Predictions of a model fitted to DFT for materials that may not exist.

ML-DFT-r2SCAN gives Mn5B2Ir3S12 [Fm-3m] a shear modulus of 49 GPa.
ML-r²SCAN+rVV10 predicts that Cu(001) deposited on B-terminated TaB2(0001) (remark: this method failed a lab check) has a work of separation of 3.4 J/m².
ML-DFT-HSE06 predicts that KBiUS3 [Cmcm] has a predicted band gap of 1.4 eV.
ML-DD-RSH-CAM gives Hg on Se's site in CsNaHgSe2 [Cmme] (remark: further charges may be stable) a transition level above valence band (0/-1) of 3.0 eV.
ML-DFT-r2SCAN gives Ru2Pt(101) surface [I4/mcm] a surface energy of 2.6 J/m2.
ML-DFT-HSE06 gives C8H17NO8 [P-1] a predicted band gap of 6.1 eV.
ML-DFT-r2SCAN predicts that Sc3AsS3 [R3m] (temperature: 300 K) has an isotopically pure lattice thermal conductivity of 6 W/(m K).
ML-DFT-r2SCAN predicts that a-AlLaTaON (23.6 at.% Al, 9 at.% La, 6.7 at.% Ta, 51 at.% O and 9.7 at.% N) (remark: a learned potential made the glass) has a static dielectric constant of 15.
ML-r²SCAN and r²SCAN+rVV10 gives HfGaSbF10 [Pmna] an electronic permittivity of 2.5.
ML-r²SCAN+rVV10 with HSE06 band edges predicts that Cr_{Sn} in SrSnS3 [Pnma] (remark: further charges may be stable) has a transition level above valence band (+1/0) of 0.4 eV.
ML-r²SCAN+rVV10 with HSE06 band edges predicts that CeO2(110) covered by Bi(0001) (remark: this method failed a lab check) has an electron barrier of 1.1 eV.
ML-DFT-r2SCAN predicts that Gd2CdO2Se2 [P2_1/c] has a formation energy of -2.6 eV/atom.